B3 SrSe, 300 K by ML-r²SCAN+rVV10 => κ_lat (grain size 100 nm) 4.32 W/(m K)